Approximate values from a learned model for possibly hypothetical materials

Calculations on Cs5TeO (P-6m2) with ML-r2SCAN+rVV10 yield a predicted band gap with SOC of 0.02 eV.

Calculations on Na3Ca3In3PdAu4 (P-6m2) with ML-DFT-r2SCAN yield a plasmonic FOM (−Re ε/Im ε) at 633 nm of 1.10.